* HgZn4Se4S (Imm2), Ni at the Zn position: ML-hybrid DFT (HSE06) (remark: further charges may be stable) ε(0/−) − Ev 1.58 eV
* Ca3B2N4 (Immm), N self-interstitial: ML-r2SCAN with HSE06 band edges (remark: further charges may be stable) ε(+/0) − Ev 0.35 eV